YAu/SiGe(110) Schottky contact
functional: ML-r²SCAN with HSE06 band edges
remark: this method failed a lab check
n-SBH: 0.57 eV

Nb3Au2/AlGaN2(000-1) Schottky contact
functional: ML-r²SCAN with HSE06 band edges
remark: this method failed a lab check
n-SBH: 1.96 eV

WRh3/zinc telluride (110) Schottky contact
functional: ML-r²SCAN with HSE06 band edges
remark: this method failed a lab check
n-SBH: 1.13 eV

CaGe2 on diamond(001)
functional: ML-r²SCAN with HSE06 band edges
remark: this method failed a lab check
n-SBH: 4.49 eV

Mg2Er/AlGaAs2(110) Schottky contact
functional: ML-r²SCAN with HSE06 band edges
remark: this method failed a lab check; 4f levels left out
n-SBH: 0.69 eV

IrO2 on CdS(10-10)
functional: ML-r²SCAN with HSE06 band edges
remark: this method failed a lab check
n-SBH: 0.68 eV

ZrAg/O-terminated diamond(100) Schottky contact
functional: ML-r²SCAN with HSE06 band edges
remark: this method failed a lab check
n-SBH: 3.33 eV

MgCu2/diamond(100) Schottky contact
functional: ML-r²SCAN with HSE06 band edges
remark: this method failed a lab check
n-SBH: 4.46 eV

V3Si on ZnTe(001)
functional: ML-r²SCAN with HSE06 band edges
remark: this method failed a lab check
n-SBH: 1.46 eV

VPd2 on AlAs(001)
functional: ML-r²SCAN with HSE06 band edges
remark: this method failed a lab check
n-SBH: 0.94 eV

rhenium trioxide/zinc telluride (001) Schottky contact
functional: ML-r²SCAN with HSE06 band edges
remark: this method failed a lab check
n-SBH: 1.86 eV

SrSi on InP(110)
functional: ML-r²SCAN with HSE06 band edges
remark: this method failed a lab check
n-SBH: 0.12 eV

AuCu on InGaAs2(001)
functional: ML-r²SCAN with HSE06 band edges
remark: this method failed a lab check
n-SBH: 0.05 eV

Ti3Rh5 on diamond(110)
functional: ML-r²SCAN with HSE06 band edges
remark: this method failed a lab check
n-SBH: 4.31 eV

Mg2Cu/AlGaN2(000-1) Schottky contact
functional: ML-r²SCAN with HSE06 band edges
remark: this method failed a lab check
n-SBH: 1.74 eV

Zr2Ga/AlGaAs2(001) Schottky contact
functional: ML-r²SCAN with HSE06 band edges
remark: this method failed a lab check
n-SBH: 0.77 eV